1. Nb3Sb2Te5 (I-43m), H in an interstitial position, Δμ at the growth limit of lowest defect ΔHf: ML-r²SCAN with HSE06 band edges (remark: further charges may be stable) defect formation energy E^f for a mid-gap Fermi level 1.50 eV
2. Y2TePt3Ge (P-3m1): ML-PBEsol elastic shear modulus 32.4 GPa
3. Th3IrH4O4 (P4/mbm), (221) surface: ML-r²SCAN+rVV10 E_vac − EF 2.99 eV
4. KLi3Al2O5 (Cmcm): ML-HSE06 high-frequency dielectric constant 2.62
5. Ca3PtSe2 (Immm): ML-HSE06 high-frequency dielectric constant 6.65
6. film of Na on GaN(000-1): ML-r2SCAN γ_int 1.44 J m-2
7. amorphous Ti61Nb25W14 oxide: ML-r2SCAN (remark: a learned potential made the glass) ε(0) 25.3
8. hexagonal Si3N4(10-10)/CuInSe2(110) heterojunction: ML-r²SCAN+rVV10 with HSE06 band edges VBO (Si3N4 − CuInSe2) -1.42 eV
9. SiC (carborundum) (R-3), Si vacancy migration, path: the easiest: ML-r²SCAN on a learned potential's paths Em 1.50 eV
10. LaMnAl6P3O16 (P1): ML-r²SCAN+U estimated band gap 3.19 eV
11. Zr3Pd2Ga4 (C2/m): ML-r2SCAN estimated band gap 0.00 eV
12. Ca2HfO4 (Pbam), antisite Ca on the Hf sublattice: ML-DD-RSH-CAM (remark: further charges may be stable) (0/-) thermodynamic transition level above the valence band edge 1.71 eV
13. Na4SiO4 (P-1): ML-r2SCAN electron effective mass 0.48 mₑ
14. amorphous Co81P10Zr9: ML-r2SCAN (remark: a learned potential made the glass) density 8.26 g cm⁻³
15. GaSb(110)/4H SiC(10-10): ML-r²SCAN+rVV10 (remark: this method failed a lab check) work of separation per unit area 1.95 J m-2
16. BiTi29N50 (Amm2): ML-r2SCAN elastic shear modulus 104 GPa
17. Cr6Cd3Se4S8 (Fd-3m): ML-r²SCAN+rVV10 and HSE06 static εr 10.6
18. solid solution of rhodium in cobalt at a temperature of 650 K: ML-r2SCAN Gibbs energy of GB segregation -0.23 eV
19. AlAs2 (P43212), O substitutional on As: ML-HSE06 (remark: further charges may be stable) (+/0) thermodynamic transition level above the valence band edge 0.63 eV
20. monolayer ZrSe2 on Ir(111): ML-r²SCAN+rVV10 unrelaxed interfacial cleavage energy 1.40 J m-2
21. YbSc3(BO3)4 (R32): ML-r2SCAN hole mass 4.8 mₑ
22. Pmmn Ag3Sn(001) on R-3m NaN3(11-20): ML-r²SCAN+rVV10 with HSE06 band edges (remark: this method failed a lab check) n-type barrier height 2.82 eV
23. SrTiO3 (strontium titanium oxide) (R3c), (11-20) surface, from the bulk band edges: ML-r2SCAN ionization energy 6.50 eV
24. V8N (P42/mnm): ML-r2SCAN bare plasma frequency ωpl 3.97 eV
25. ZnCuGeBiS5 (P-1): ML-r²SCANh enthalpy of formation -0.51 eV/atom
26. BeTe(110)/SnO2(110) heterojunction: ML-r²SCAN+rVV10 with HSE06 band edges VBO (BeTe − SnO2) 2.98 eV
27. monolayer MoTe2 on a Td-WTe2 electrode: ML-r²SCAN+rVV10 unrelaxed interfacial cleavage energy 0.29 J m-2
28. Rb2NaLi12AsP4 (P3m1): ML-HSE06 high-frequency dielectric constant 5.53
29. Cu2TiO5 (P-1): ML-r2SCAN room-temperature resistivity 69 micro-ohm cm
30. TaWSi (P4/nmm): ML-r2SCAN enthalpy of formation -0.34 eV/atom
31. CsYS2 (P63/mmc), (10-11) surface: ML-r²SCAN+rVV10 surface formation energy 0.65 J m-2
32. CaMgAuFe (P-4m2): ML-r2SCAN bare plasma frequency ωpl 3.42 eV